Machine-learning estimates, not calculations

1. β-Si3N4 [P63/m], nearest-neighbour configuration of the Li_i defect and a single N vacancy: ML-predicted HSE06 (remark: shallow levels aren't counted) ε(-1/-2) referenced to the valence band edge 4.81 eV
2. SiGe, ordered as zinc blende (the real alloy is random), substitutional Zr on the Ge sublattice beside Au in place of one Si atom: ML-estimated HSE06 (remark: shallow levels aren't counted) ε(0/-1) − E_V 0.36 eV
3. α-Al2O3, Zr on the Al site beside a Br atom occupying an O site: ML-predicted HSE06 (remark: shallow levels aren't counted) thermodynamic charge transition level (+3/+2) from the valence band 0.01 eV
4. wurtzite AlN [P63mc], complex of the Al vacancy and a vacancy on the Al site: estimated HSE06 (remark: shallow levels aren't counted) thermodynamic charge transition level (-5/-6) from the valence band 3.89 eV
5. HfO2 [Pca21], one S atom in place of a host O atom as a nearest neighbour of Zr at a site normally held by Hf: ML-HSE06 (remark: shallow levels aren't counted) +6/+4 ionization level above the VBM 0.95 eV
6. 4H-SiC [P63mc], B on Si's site next to Lu on C's site: estimated HSE06 (remark: shallow levels aren't counted) location of ε(+1/0) above the valence band edge 1.34 eV
7. zinc-blende GaAs, Ca replacing a Ga atom next to a Ga atom occupying an As site: ML-estimated HSE06 (remark: shallow levels aren't counted) ε(+1/0) above the valence band maximum 0.12 eV
8. α-quartz SiO2, Ba_Si-Ge_Si pair: ML-estimated HSE06 (remark: shallow levels aren't counted) ε(+1/0) above the valence band maximum 1.25 eV
9. rhombohedral LaAlO3 [R-3c], complex of Zn on the La sublattice and the Ge_Al substitutional defect at nearest-neighbour separation: ML-predicted HSE06 (remark: shallow levels aren't counted) 0/-2 charge-state transition energy above the VBM 4.95 eV
10. hexagonal La2O3, 1NN complex of the Ga_O substitutional defect with C occupying one O site: ML-HSE06 (remark: shallow levels aren't counted) (+7/+5) level measured from the valence band maximum 1.86 eV
11. zircon, ZrSiO4, Lu on Zr's site next to Sr on Si's site: ML-estimated HSE06 (remark: shallow levels aren't counted) ε(-1/-2) − E_V 2.31 eV
12. diamond cubic Si [Fd-3m], interstitial C next to interstitial vanadium (V, which isn't a vacancy): surrogate HSE06 (remark: shallow levels aren't counted) trap level E$_{t}$ − E$_{v}$ (+/0) 0.77 eV
13. monoclinic ZrO2 [P21/c], substitutional Cl on the O site and one In atom in place of a host Zr atom side by side: ML-HSE06 (remark: shallow levels aren't counted) ε(+2/0) above the valence band maximum 0.75 eV
14. zinc-blende InP, Li on the In sublattice as a nearest neighbour of one C atom in place of a host P atom: ML-HSE06 (remark: shallow levels aren't counted) ε(+3/+1) − E_V 0.06 eV
15. wurtzite ZnO [P63mc], single Cl interstitial next to a single O vacancy: ML-HSE06 (remark: shallow levels aren't counted) energy of the +3/+1 transition above the valence band top 0.9 eV
16. 2H-WS2 [P63/mmc], Br on S's site next to a vacancy of S: surrogate HSE06 (remark: shallow levels aren't counted) transition level for 0/-1 relative to the VBM 1.51 eV
17. cuprite Cu2O, nearest-neighbor pair of N substituting for O and substitutional As on the O sublattice: ML-predicted HSE06 (remark: shallow levels aren't counted) location of ε(-1/-2) above the valence band edge 1.39 eV
18. HfZrO4 [Pc], Ga on the Hf sublattice paired with one Si atom in place of a host O atom at nearest-neighbour distance, an ordered alloy: ML-predicted HSE06 (remark: shallow levels aren't counted) energy of the -1/-3 transition above the valence band top 3.69 eV
19. cubic Sc2O3, nearest-neighbour configuration of the H_i defect and the Lu-on-Sc substitution: ML-estimated HSE06 (remark: shallow levels aren't counted) E(+1/-1) − E_VBM 3.75 eV
20. rock-salt MgO, single C atom replacing O in the first coordination shell of a single Cl atom replacing O: surrogate HSE06 (remark: shallow levels aren't counted) thermodynamic +5/+4 level above the valence band 1.24 eV
21. β-Ga2O3, 1NN complex of the Fe_i defect with the Sc-on-Ga substitution: ML-HSE06 (remark: shallow levels aren't counted) transition level above valence band (+2/+1) 2.06 eV
22. cubic Y2O3 [Ia-3], nearest-neighbour pair of Sn substituting for Y and the Ba_Y substitutional defect: estimated HSE06 (remark: shallow levels aren't counted) ε(+1/0) − E_V 0.76 eV
23. zinc-blende GaSb, extra, interstitial nickel atom beside gallium substituting for antimony: ML-estimated HSE06 (remark: shallow levels aren't counted) transition level for -1/-2 relative to the VBM 0.34 eV
24. 2H-MoS2, vacancy left by a missing S atom with one Zr atom in place of a host Mo atom as its nearest neighbour: ML-estimated HSE06 (remark: shallow levels aren't counted) ε(0/-1) referenced to the valence band edge 0.07 eV
25. sphalerite (ZnS), Si on Zn's site next to interstitial S: surrogate HSE06 (remark: shallow levels aren't counted) thermodynamic +2/0 level above the valence band 1.86 eV
26. bixbyite In2O3 [Ia-3], nearest-neighbor pair of Ti replacing an In atom and Ca at an In site: ML-estimated HSE06 (remark: shallow levels aren't counted) E(+1/0) − E_VBM 0.37 eV
27. antiferrodistortive SrTiO3, vacancy left by a missing Sr atom immediately neighbouring the Fe_Ti substitutional defect: ML-HSE06 (remark: shallow levels aren't counted) transition level above valence band (-3/-4) 3.19 eV
28. h-BN [P63/mmc], Cd substituting for B paired with a Sr atom occupying a B site: ML-estimated HSE06 (remark: shallow levels aren't counted) -1/-2 level relative to the VBM 3.55 eV
29. C [Fd-3m], single As atom replacing C paired with Pt at a site normally held by C at nearest-neighbour distance: estimated HSE06 (remark: shallow levels aren't counted) energy of the +2/+1 transition above the valence band top 0.12 eV
30. zinc-blende CdTe, substitutional Ag on the Cd site in the first coordination shell of one Cu atom in place of a host Cd atom: estimated HSE06 (remark: shallow levels aren't counted) -1/-2 thermodynamic level (from VBM) 0.6 eV
31. cubic CaF2, O at a site normally held by F as a nearest neighbour of Ti substituting for Ca: ML-predicted HSE06 (remark: shallow levels aren't counted) ε(+1/0) − E_V 5.41 eV
32. zinc-blende ZnSe [F-43m], Al_Zn-V_Zn pair: ML-estimated HSE06 (remark: shallow levels aren't counted) 0/-1 level, VBM-referenced 0.38 eV